{"compound": "Au (001)/RuO₂ (100) interface", "method": "ML-r2SCAN+rVV10", "remark": "this method failed a lab check", "interfacial work of separation [J/m2]": 1.11}
{"compound": "Bi(0001) on Sr-ended SrZrO3(101) (orthorhombic perovskite structure)", "method": "ML-r2SCAN+rVV10", "remark": "this method failed a lab check", "interfacial work of separation [J/m2]": 0.37}